According to ML-r2SCAN+U, the (-241) facet of triclinic CoAg2Hg2PIO10 (No. 2) has a VBM depth below vacuum of 6.17 eV.
According to ML-r2SCAN, the (100) surface of Li4ZnN2 (Immm) has a VBM depth below vacuum of 2.90 eV.
At the ML-r2SCAN level, the (001) facet of orthorhombic thulium zirconium oxide (Tm10Zr4O23) (No. 38) (remark: 4f levels left out) shows a VBM depth below vacuum of 6.01 eV.
At the ML-r2SCAN level, the (11-22) facet of trigonal KBaIr2Ru2O12 (No. 149) shows a VBM depth below vacuum of 5.32 eV.
At the ML-r2SCAN level, the (01-12) facet of rhombohedral lutetium scandium nitride (LuScN2) (No. 166) shows a VBM depth below vacuum of 3.58 eV.
At the ML-r2SCAN+rVV10 level, the (010) surface of As2TeS2 (P21/c) shows a VBM depth below vacuum of 5.50 eV.
According to ML-r2SCAN, the (001) facet of tetragonal Ag2CaSiSe4 (No. 121) has a VBM depth below vacuum of 5.37 eV.
According to ML-r2SCAN+rVV10, the (0001) facet of rhombohedral CdAlAsSe (No. 160) has a VBM depth below vacuum of 5.26 eV.
According to ML-r2SCAN, the (210) facet of monoclinic ZnSn2P2S10 (No. 8) has a VBM depth below vacuum of 6.20 eV.
At the ML-r2SCAN+rVV10 level, the (011) facet of monoclinic RbGeTe2 (No. 14) shows a VBM depth below vacuum of 4.03 eV.
According to ML-r2SCAN, the (11-23) facet of rhombohedral magnesium titanium oxide (MgTi3O7) (No. 148) has a VBM depth below vacuum of 7.39 eV.
According to ML-r2SCAN+rVV10, the (11-20) surface of BP (R3m) has a VBM depth below vacuum of 5.63 eV.
At the ML-r2SCAN level, the (11-20) facet of rhombohedral ZnGe4Se5 (No. 160) shows a VBM depth below vacuum of 5.12 eV.
According to ML-r2SCAN, the (001) surface of CsHf4Ta2N9 (Cmcm) has a VBM depth below vacuum of 3.13 eV.
According to ML-r2SCAN+rVV10, the (31-2) facet of monoclinic RaC2O4·H2O (No. 12) has a VBM depth below vacuum of 6.07 eV.
According to ML-r2SCAN, the (101) facet of tetragonal disodium oxide (No. 141) has a VBM depth below vacuum of 2.95 eV.
At the ML-r2SCAN+U level, the (110) facet of monoclinic K3LiSiO4 (No. 14) shows a VBM depth below vacuum of 3.51 eV.
At the ML-r2SCAN level, the (0001) facet of rhombohedral sodium scandium telluride (Na3ScTe3) (No. 148) shows a VBM depth below vacuum of 3.78 eV.
At the ML-r2SCAN level, the (110) facet of tetragonal calcium magnesium selenide (Ca3MgSe4) (No. 123) shows a VBM depth below vacuum of 5.04 eV.
At the ML-r2SCAN level, the (021) facet of orthorhombic copper silver sulfide (CuAgS) (No. 67) shows a VBM depth below vacuum of 5.20 eV.
According to ML-r2SCAN, the (11-20) facet of trigonal lanthanum scandium molybdenum oxide (LaScMoO6) (No. 149) has a VBM depth below vacuum of 7.02 eV.
According to ML-r2SCAN+U, the (110) facet of monoclinic NaAlSi2O6 (No. 15) has a VBM depth below vacuum of 7.71 eV.
At the ML-r2SCAN+rVV10 level, the (10-1) facet of triclinic C15H15NO3S (No. 2) shows a VBM depth below vacuum of 5.37 eV.
According to ML-r2SCAN, the (130) facet of orthorhombic Ca2Al4Si5O18 (No. 66) has a VBM depth below vacuum of 6.39 eV.